# Output of a DFT surrogate (not first-principles results)

When ScMgIrCu (Pnnm, orthorhombic) is calculated with ML-r2SCAN, the ε2 at 1.25 eV excluding the intraband (Drude) term is 24. When U3Cu2 (P4/mbm, tetragonal) is calculated with ML-r2SCAN, the ε2 at 1.25 eV excluding the intraband (Drude) term is 54. When Sr3Al2 (P4/mbm, tetragonal) is calculated with ML-r2SCAN, the ε2 at 1.25 eV excluding the intraband (Drude) term is 21. We ran ML-r2SCAN on Ti2Mo3Si4 (P2_1/c, monoclinic) and found that its ε2 at 1.25 eV excluding the intraband (Drude) term is 31. We ran ML-r2SCAN on Mg14PdAl (P-6m2, hexagonal) and found that its ε2 at 1.25 eV excluding the intraband (Drude) term is 55. When Ga2Ni2Sn3 (C2/m, monoclinic) is calculated with ML-r2SCAN, the ε2 at 1.25 eV excluding the intraband (Drude) term is 40. We ran ML-r2SCAN on Al3Ga8Ge4Ir6 (Imm2) and found that its ε2 at 1.25 eV excluding the intraband (Drude) term is 20. We ran ML-r2SCAN on Sr2Te4P3 (I-4m2, tetragonal) and found that its ε2 at 1.25 eV excluding the intraband (Drude) term is 5.5. When YTa4Ti4CoPd2 (Amm2, orthorhombic) is calculated with ML-r2SCAN, the ε2 at 1.25 eV excluding the intraband (Drude) term is 43. When Sc5Sb4Rh (Immm, orthorhombic) is calculated with ML-r2SCAN+rVV10, the ε2 at 1.25 eV excluding the intraband (Drude) term is 17. We ran ML-r2SCAN on SrHo5Mg3Ga3Rh2 (Cmcm, orthorhombic) and found that its ε2 at 1.25 eV excluding the intraband (Drude) term is 28. When Y6Ga12SiIr9Au2 (Cmm2, orthorhombic) is calculated with ML-r2SCAN, the ε2 at 1.25 eV excluding the intraband (Drude) term is 29. When UFe5Al7 (Imm2, orthorhombic) is calculated with ML-r2SCAN, the ε2 at 1.25 eV excluding the intraband (Drude) term is 33. When Sr3Ti5Co3O11 (P-1, triclinic) is calculated with ML-r2SCAN, the ε2 at 1.25 eV excluding the intraband (Drude) term is 5.8. When BaPd4B4 (I4/m, tetragonal) is calculated with ML-r2SCAN, the ε2 at 1.25 eV excluding the intraband (Drude) term is 25. We ran ML-r2SCAN on Zr2AgMg (Fm-3m) and found that its ε2 at 1.25 eV excluding the intraband (Drude) term is 28.